Surrogate-model predictions for real and hypothetical materials (not calculations)

ML-r²SCAN gives Bi3Si2Yb10 [P-1, no. 2] a B/G of 1.48.
ML-r²SCAN gives Pt3SiSr [P4mm, no. 99] a B/G of 2.40.